Machine-learning estimates, not calculations

the trirutile MgSb2O6(001)/cubic ScAuSn(100) interface was studied in ML-predicted r2SCAN+rVV10, where its separation work equals 3.6 J/m². the hexagonal CuS(0001)/monoclinic CoGe(100) interface was studied in ML-predicted r2SCAN+rVV10, where its separation work equals 1.64 J/m². Within ML-predicted r2SCAN+rVV10, the tetragonal TaO2(100)/C15 ScNi2(100) interface is found to have a separation work of 2.73 J/m². Within ML-predicted r2SCAN+rVV10, Pt(111) bonded to orthorhombic perovskite-type SrHfO3(001) (remark: this method failed a lab check: a work of adhesion's change between two substrates) is found to have an ideal work of separation (W_sep) of 1.47 J/m². Pnma Ni3B(010) on P6/mmm NbB2(0001) was studied in ML-predicted r2SCAN+rVV10, where its separation work equals 5.68 J/m². Fm-3m ZrB12(100) on Fm-3m LaMg3(100) was studied in ML-predicted r2SCAN+rVV10, where its separation work equals 3.29 J/m². R-3 Pd20Te7(01-12) on P-6m2 WC(10-11) was studied in ML-predicted r2SCAN+rVV10, where its separation work equals 3.28 J/m². the L12 ScRh3(100)/orthorhombic ScAlN2(010) [wurtzite (10-10)] interface was studied in ML-predicted r2SCAN+rVV10 (remark: this method failed a lab check: work of separation), where its separation work equals 2.77 J/m². Within ML-predicted r2SCAN+rVV10, the MoSi2-type OsAl2(001)/tetragonal BPO4(100) interface is found to have a separation work of 0.97 J/m². Within ML-predicted r2SCAN+rVV10, the fcc Ag(100)/cubic YSe(100) interface is found to have a separation work of 1.27 J/m². the tetragonal WSi2(001)/cubic LaPb3(100) interface was studied in ML-predicted r2SCAN+rVV10, where its separation work equals 2.22 J/m². Within ML-predicted r2SCAN+rVV10, Fm-3m PrH2(111) on P42/mnm Ti2N(110) is found to have a separation work of 2.11 J/m². Within ML-predicted r2SCAN+rVV10, V(110) on Ru-ended RuSi(111) (caesium chloride structure) (remark: this method has passed no lab check, and failed one on pairs that react) is found to have an ideal work of separation (W_sep) of 4.88 J/m². Within ML-predicted r2SCAN+rVV10, the monoclinic ZrTe3(001)/trigonal GeO2(10-10) interface (remark: this method failed a lab check: work of separation) is found to have a separation work of 0.53 J/m². Within ML-predicted r2SCAN+rVV10, the cubic PtSn2(111)/cubic Ge(110) interface (remark: this method failed a lab check: work of separation) is found to have a separation work of 1.33 J/m². the L10 NbIr(101)/hexagonal WC(11-20) interface was studied in ML-predicted r2SCAN+rVV10, where its separation work equals 5.27 J/m².